Estimates for ideal, clean interfaces

surrogate r2SCAN+rVV10 gives P6/mmm TaB2(0001) on Pnma YScO3(001) (remark: this method failed a lab check: work of separation) a work of separation W_sep of 2.4 J m-2.

surrogate r2SCAN+rVV10 gives Fm-3m Au(111) on a P63/mcm Zr5Ge3(0001) substrate a work of separation W_sep of 3.6 J m-2.

surrogate r2SCAN+rVV10 predicts that R-3m CaCN2(01-12) on a R-3m B6O(0001) substrate has a work of separation W_sep of 1.3 J m-2.

surrogate r2SCAN+rVV10 gives P43212 Cu2S(101) on Pnma LaInO3(001) a work of separation W_sep of 1 J m-2.